Task: estimate the ML-r²SCAN result for the (210) surface of Ca7MgZn60In7Ru in P4mm.
Answer: work function φ 3.93 eV

Q: What does ML-HSE06 give for interstitial H in MgSe in P63mc (remark: further charges may be stable)?
A: The ε(1+/0) − E_v is 2.07 eV.

Q: What does ML-r2SCAN+rVV10 with HSE06 band edges give for neodymium incorporated on the tin sublattice in tin sulfide SnS in No. 62 (remark: further charges may be stable; 4f levels left out)?
A: The ε(1+/0) − E_v is 1.18 eV.

Task: estimate the ML-HSE06 result for the (103) surface of NaGdMo2O8 in I-4 (from the bulk band edges).
Answer: ionisation energy 8.65 eV

Task: estimate the ML-r²SCAN result for Ge₂HfN₄ in Pnma.
Answer: shear modulus 99 GPa

Q: What does ML-r2SCAN and HSE06 give for KRhS₂ in C2/c?
A: The total (electronic + ionic) dielectric constant is 10.4.

Task: estimate the ML-r²SCAN result for the a-HfO₂/BiW interface (remark: a learned potential made the glass).
Answer: W_sep (unrelaxed) 0.20 J/m²

Task: estimate the ML-r²SCAN result for Mo₇SbW₂₄ in Fm3̄m.
Answer: formation energy 0.07 eV per atom